Calculated results with some random noise added

monoclinic HfO2 (P21/c), La_Hf-S_O complex by approximate HSE06 (remark: the host may rearrange around La_Hf–S_O(+7); La_Hf–S_O(+7) may not be converged; the host may rearrange around La_Hf(+2); S_O(+8) may not be converged; a level of La_Hf–S_O may be missing) → binding energy when E_F lies at the host's own trapped hole's level 0.26 eV
α-GaN, Sc on the Ga sublattice directly beside the In_Ga substitutional defect by approximate HSE06 → binding energy for E_F pinned at the valence band's top 0.12 eV
ZrO2, F substituting O and migrating via a O vacancy carrying total charge +1, tetragonal by approximate r2SCAN (remark: At the highest saddle the closed shell isn't the lowest electronic state) → migration enthalpy (within the (0 0 1) plane) 1.81 eV
silicon, nearest-neighbor pair of a Si interstitial and Se replacing a Si atom by approximate HSE06 (remark: Se_Si–Si_i(0) has rearranged away from the named sites) → neutral binding energy 2.91 eV
theta-Al2O3, nearest-neighbour configuration of the O vacancy and the Al vacancy by approximate HSE06 → fixed-charge binding energy (q = 0) 3.75 eV
3C-SiC (F-43m), nearest-neighbor pair of P substituting for Si and a N_C substitution by approximate HSE06 → pair binding energy (N_C(+1) + P_Si(+1) → N_C–P_Si(+2)) -1.2 eV
wurtzite AlN, Hf replacing an Al atom paired with a Ti atom occupying an Al site by approximate HSE06 → neutral complex dissociation energy 0.71 eV
α-quartz SiO2, F on O's site next to S on O's site by approximate HSE06 (remark: the host may rearrange around F_O(0)) → binding energy (positive if they attract) (between neutral defects) 0.29 eV